A fitted model's guesses for materials that may not exist (not calculations):

crystal  theory  remark  threshold shift [V]
amorphous SiO2/HfO2 with a mixed-oxide dipole layer (50% Dy, 50% Y)  ML-r²SCAN  a learned potential made the glass; this method failed a lab check; the HfO2 is largely crystalline  -0.390
amorphous SiO2/HfO2 with a mixed-oxide dipole layer (50% Ce, 50% U)  ML-r²SCAN  a learned potential made the glass; this method failed a lab check; the HfO2 is largely crystalline  -0.389
amorphous SiO2–HfO2 dielectric stack whose Ti–Mg–O interlayer contains 10.9×10¹⁴ cations per square centimetre (50% Ti and 50% Mg)  ML-r²SCAN  a learned potential made the glass; this method failed a lab check; the HfO2 is largely crystalline  -0.183
amorphous SiO2/HfO2 with a mixed-oxide dipole layer (50% Ca, 50% Li)  ML-r²SCAN  a learned potential made the glass; this method failed a lab check; the HfO2 is largely crystalline  -0.865
amorphous SiO2/HfO2 with an oxide layer of 75% Pm and 25% Be  ML-r²SCAN  a learned potential made the glass; this method failed a lab check; the HfO2 is largely crystalline  -0.442
amorphous SiO2/HfO2 with an oxide layer of 75% Tc and 25% Be  ML-r²SCAN  a learned potential made the glass; this method failed a lab check; the HfO2 is largely crystalline  -0.149
amorphous SiO2/HfO2 with a mixed-oxide dipole layer (75% Ag, 25% Sc)  ML-r²SCAN  a learned potential made the glass; this method failed a lab check; the HfO2 is largely crystalline  -0.853
amorphous SiO2/HfO2 with a mixed-oxide dipole layer (75% Y, 25% Po)  ML-r²SCAN  a learned potential made the glass; this method failed a lab check; the HfO2 is largely crystalline  -0.684
amorphous SiO2/HfO2 with a mixed-oxide dipole layer (75% Th, 25% Ga)  ML-r²SCAN  a learned potential made the glass; this method failed a lab check; the HfO2 is largely crystalline  -0.291
amorphous SiO2/HfO2 with a mixed-oxide dipole layer (75% Cs, 25% Ti)  ML-r²SCAN  a learned potential made the glass; this method failed a lab check; the HfO2 is largely crystalline  -1.722
amorphous SiO2/HfO2 with a mixed-oxide dipole layer (75% Mo, 25% Yb)  ML-r²SCAN  a learned potential made the glass; this method failed a lab check; the HfO2 is largely crystalline  -0.181
amorphous SiO2/HfO2 with an oxide layer of 75% Pa and 25% In  ML-r²SCAN  a learned potential made the glass; this method failed a lab check; the HfO2 is largely crystalline  -0.175
amorphous SiO2/HfO2 with an oxide layer of 75% Sr and 25% Nb  ML-r²SCAN  a learned potential made the glass; this method failed a lab check; the HfO2 is largely crystalline  -0.963
amorphous SiO2/HfO2 with an oxide layer of 75% Gd and 25% Lu  ML-r²SCAN  a learned potential made the glass; this method failed a lab check; the HfO2 is largely crystalline  -0.395
amorphous SiO2/HfO2 with a mixed-oxide dipole layer (50% W, 50% Y)  ML-r²SCAN  a learned potential made the glass; this method failed a lab check; the HfO2 is largely crystalline  -0.237
amorphous SiO2–HfO2 dielectric stack whose Ge–Yb–O interlayer contains 3.6×10¹⁴ cations per square centimetre (50% Ge and 50% Yb)  ML-r²SCAN  a learned potential made the glass; this method failed a lab check; the HfO2 is largely crystalline  -0.124
amorphous SiO2/HfO2 with an oxide layer of 75% Mg and 25% Y  ML-r²SCAN  a learned potential made the glass; this method failed a lab check; the HfO2 is largely crystalline  -0.366
amorphous SiO2/HfO2 with an oxide layer of 50% Dy and 50% Yb  ML-r²SCAN  a learned potential made the glass; this method failed a lab check; the HfO2 is largely crystalline  -0.339
amorphous SiO2/HfO2 with a mixed-oxide dipole layer (75% Sr, 25% Be)  ML-r²SCAN  a learned potential made the glass; this method failed a lab check; the HfO2 is largely crystalline  -0.956
amorphous SiO2/HfO2 with a mixed-oxide dipole layer (75% Yb, 25% Ce)  ML-r²SCAN  a learned potential made the glass; this method failed a lab check; the HfO2 is largely crystalline  -0.298
amorphous SiO2/HfO2 with an oxide layer of 75% Ac and 25% Ta  ML-r²SCAN  a learned potential made the glass; this method failed a lab check; the HfO2 is largely crystalline  -0.496
amorphous SiO2/HfO2 with an oxide layer of 75% Ge and 25% Pa  ML-r²SCAN  a learned potential made the glass; this method failed a lab check; the HfO2 is largely crystalline  -0.129
amorphous SiO2/HfO2 with a mixed-oxide dipole layer (50% In, 50% Ga)  ML-r²SCAN  a learned potential made the glass; this method failed a lab check; the HfO2 is largely crystalline  -0.038
amorphous SiO2/HfO2 with a mixed-oxide dipole layer (50% Mg, 50% Li)  ML-r²SCAN  a learned potential made the glass; this method failed a lab check; the HfO2 is largely crystalline  -0.648